Approximate values: calculated results with some random noise added.

We consider HoMg(100) [Pm-3m] on top of Ca(100) [Fm-3m], for which the approximate r²SCAN+rVV10 separation work is 1.7 J/m2.
[approximate HSE06 + spin-orbit coupling] The hole barrier from AlAs0.875P0.125 into Al0.6875Ga0.3125As for the AlAsP (P content 12.5%)–AlGaAs (Al content 68.75%) heterointerface on GaAs(001) is about -0.30 eV.
Note that the approximate hybrid DFT (HSE06) Eb (energy cost of separating the pair) for Vac_Ge^{-1} + O_i^{0} -> (Vac_Ge-O_i)^{-1} for the O_i-Vac_Ge complex in zinc-blende SiGe (ordered alloy) (remark: the host may rearrange around v_Ge–O_i(-1); v_Ge–O_i can rearrange into a lower defect; v_Ge(-1) can rearrange into a lower defect) is about 2.31 eV.
With exchange and correlation described by approximate HSE06 + spin-orbit coupling, the hole barrier from AlAs0.3125Sb0.6875 into In0.375Ga0.625As for the AlAsSb (Sb content 68.75%)–InGaAs (In content 37.5%) heterointerface on InP(001) is 0.24 eV.
Within the approximate hybrid DFT (HSE06) approximation, the migration barrier for 3D diffusion for interstitial S (S_i) diffusion in 3C-SiC (neutral charge state) (remark: r2SCAN's barrier changed by +0.32 eV from the smaller supercell to the larger, so it may not be converged in the cell's size) takes the value 2.3 eV.
For B in place of Ga or In at the interface of In0.5Ga0.5As on InP(001) (0.72×10¹⁴ per cm²), the interfacial segregation energy relative to bulk In0.5Ga0.5As expected from approximate DFT (r2SCAN) is -0.33 eV.
Note that the approximate r²SCAN+rVV10 with HSE06 band edges hole barrier from Mo0.75W0.25S2 into PtSeS for PtSeS on Mo0.75W0.25S2 (remark: this method failed a lab check: barrier for holes) is 1.0 eV.
Modelling Al_Si at the a-Ti0.50(Si,Ge)0.50/Si0.5Ge0.5 contact (sample 3, plane 3, site 1, neighbours: 2 Ge, 2 Si) with approximate r²SCAN (Ansatz, on VASP's structure, k points: 4), one finds that the electron Schottky barrier shift ΔφBn is about 0.31 eV.
For reference, the approximate r²SCAN+rVV10 with HSE06 band edges electron barrier from RbSmO2 into GeTe for a GeTe(111) [Fm-3m]/RbSmO2(0001) [R-3m] junction (remark: 4f levels left out) is -4.17 eV.
What does approximate hybrid DFT (HSE06) give for the Eb (energy cost of separating the pair) for neutral pair from neutral constituents of the P_Si-C_Si complex in zinc-blende SiGe (ordered alloy) (remark: C_Si–P_Si(+1) can rearrange into a lower defect; C_Si(0) can rearrange into a lower defect; P_Si(+1) can rearrange into a lower defect)? about 0.6 eV.
Here the E_seg per defect for the Ru(10-11) GB with Si_i at site 2 is given by approximate LDA (VASP, on a learned potential's structure, mesh ang: 32) as about 1.1 eV.
Here the migration barrier for 3D diffusion for F migration by the interstitial mechanism in MgO (Fm-3m, rock-salt, charge -1) is given by approximate hybrid DFT (HSE06) as 1.11 eV.
For a system consisting of an YF3(010) [Pnma]/Ga2AsP(112) [P-4m2] [zincblende (110)] junction, the approximate r²SCAN+rVV10 with HSE06 band edges electron barrier from Ga2AsP into YF3 is about 2.88 eV.
Estimated Em in the (0 1 0) plane (upper bound) for Sn migration by the interstitial mechanism in HfO2 (Pca21, polar orthorhombic, charge +4) (remark: r2SCAN's barrier changed by +0.41 eV from the smaller supercell to the larger, so it may not be converged in the cell's size) (approximate DFT (r2SCAN)): about 2.94 eV.
We report the approximate DFT (r2SCAN) substitutional impurity energy on the germanium site in the bulk region of Si0.5Ge0.5, referenced to the principal interface site for Pb_Ge or Pb_Si at the Si0.5Ge0.5/Si(111) interface (areal density 1.95 × 10¹⁴ cm⁻²) (remark: the alloy is an ordered stand-in) as 0.07 eV.
For a Σ5(210) grain boundary in Mo with S at interstitial site 2 and a vacancy at the loose site, approximate r²SCAN (Ansatz, on a learned potential's structure, mesh ang: 32) gives the E_seg per defect as -2.91 eV.
[approximate hybrid DFT (HSE06)] The metastable (-1/-2) double acceptor level below the conduction band for the O_i-Mg_Zn complex in InGaZnO4 (No. 10, ordered alloy) is 0.8 eV.
Entry for S on As's site next to a vacancy of In in CuAu-I ordered InGaAs2 (P-4m2, an ordered alloy): approximate hybrid DFT (HSE06) (0/-1) acceptor level below the conduction band = 0.27 eV.
